Ca4AlTaO8 (calcium aluminum tantalum oxide) (No. 14), (101) slab, from the bulk band edges | ML-DFT-HSE06 | ionization potential 5.9 eV
V3Ti2C (vanadium titanium carbide) (No. 12) | ML-r2SCAN+rVV10, quasi-harmonic to first order | r2SCAN-calculated average linear thermal expansivity at T = 300 K 6 ppm/K
interface of β-Ga2O3 with β-(AlxGa1−x)2O3 (x = 0.625), (−201) orientation, at the in-plane lattice constant of β-AlIn0.5Ga0.5O3 | an ML model of a dielectric-dependent hybrid + SOC (remark: this method failed a lab check) | VBO (β-Ga2O3 relative to β-Al1.25Ga0.75O3) 0.3 eV
Ag4AuTi5 intermetallic (No. 123) | ML-DFT-r2SCAN | shear modulus μ 48 GPa
SbMg3I3 (No. 214) | ML-r2SCAN+rVV10 | shear modulus μ 15 GPa
Al4SnSb2Te (No. 82) | ML-r2SCAN+rVV10 | shear modulus μ 29 GPa
Cu(Y) alloy at 700 K | ML-DFT-r2SCAN | intergranular segregation free energy -1.4 eV
interface of AlAs1−xSbx (x = 0.3125) with InAs1−xPx (x = 0.0625), (001) orientation, at the in-plane lattice constant of AlAs0.875Sb0.125 | ML-HSE06 + SOC (remark: this method failed a lab check) | CBO (InAs0.9375P0.0625 relative to AlAs0.6875Sb0.3125) -0.8 eV
MgCO3 (No. 167), Mg_{i} | ML-r2SCAN with HSE06 band edges (remark: further charges may be stable) | (+1/0) level relative to the valence band maximum 4.9 eV
Mg3MnTe4 (magnesium manganese telluride) (No. 115), (114) slab | ML-DFT-r2SCAN | ionization potential 5.8 eV
GeSiTe3 (C2/c) | ML-r2SCAN+rVV10 | estimated E_g 0.9 eV
interface of InxGa1−xAs (x = 0.375) with AlP, (001) orientation, at the in-plane lattice constant of In0.875Ga0.125P | ML-HSE06 + SOC (remark: this method failed a lab check) | CBO (AlP relative to In0.375Ga0.625As) 0.2 eV
Sr3Ni20Si6 (strontium nickel silicide) (No. 225) | ML-DFT-r2SCAN | E_f -0.3 eV/atom
C18H12CoN2Pt2 (P21/c) | ML-r2SCAN+rVV10 | m_h* 6 m_0
a-Si0.54Sr0.46O1.139N0.267 | ML-DFT-r2SCAN (remark: a learned potential made the glass) | formation energy E_f -2.8 eV/atom
interface of AlN with Mg0.125Cd0.125Zn0.75O, (10−10) orientation, at the in-plane lattice constant of Cd0.125Zn0.875O | ML-HSE06 + SOC (remark: this method failed a lab check) | VBO (AlN relative to Mg0.125Cd0.125Zn0.75O) -0.3 eV
a-Ge51Te9Si14S26 | ML-DFT-r2SCAN (remark: a learned potential made the glass) | ε_s 17
Sr2MgUO6 (P21/c) | ML-DFT-r2SCAN (remark: without LO-TO splitting) | highest-frequency Γ mode without LO–TO splitting 750 cm⁻¹
NiGa/AlGaN2(0001) metal-semiconductor junction | ML-DFT-r2SCAN | energy per unit interface area 1.5 J/m^2
Co(0001) on top of YAlO3(010) (orthorhombic perovskite type) | ML-r2SCAN+rVV10 (remark: this method failed a lab check) | reversible work per unit area to separate the interface into two free surfaces 2.1 J/m^2
Pt12In3Ga intermetallic (No. 123), (100) slab | ML-DFT-r2SCAN | surface energy σ 1.7 J/m^2
Be3PSe4 (No. 121), (102) slab, from the bulk band edges | ML-DFT-HSE06 | ionization potential 5.8 eV
Zr2SnPb3O12 (zirconium tin lead oxide) (No. 162) | ML-DFT-r2SCAN | average electron effective mass 0.3 m_0
Fe2CoAl4 intermetallic (No. 12), Al–Co exchange defect, charge: 0 | ML-DFT-r2SCAN | site-exchange energy for two neighboring atoms 1.1 eV
Ca7Ag3 intermetallic (No. 186), (11-21) slab | ML-DFT-r2SCAN | surface energy σ 0.6 J/m^2
Sr5Nb4O15 (strontium niobium oxide) (No. 164), vanadium substituting for niobium | ML-r2SCAN with HSE06 band edges (remark: further charges may be stable) | (0/-1) level relative to the valence band maximum 3.4 eV
Sc4Mn3Al2Cu2 (P2/m) | ML-DFT-r2SCAN | plasma frequency 2.2 eV
LaIn/amorphous ZrO2 stack | ML-DFT-r2SCAN (remark: a learned potential made the glass; this method failed a lab check) | effective workfunction Φ_eff 3.6 eV
PbTi(PO4)2 (C2/c), Gd on Pb's site | ML-DFT-HSE06 (remark: further charges may be stable; 4f levels left out) | (+1/0) level relative to the valence band maximum 3.3 eV
Au3Ga2Bi2 intermetallic (No. 12), (001) slab | an ML model of the study of adsorption in HSE06+D4 (starting from r2SCAN's structures) | adsorption energy of sulfur from HSE06 with the D4 dispersion correction -0.3 eV
ZrAuGa2 intermetallic (No. 123), (111) slab | ML-DFT-r2SCAN | surface energy σ 1.3 J/m^2
Nb4VRh5 intermetallic (No. 123), (100) slab | an ML model of the study of adsorption in HSE06 (starting from r2SCAN's structures) | HSE06 ΔE_ads(O) -2.2 eV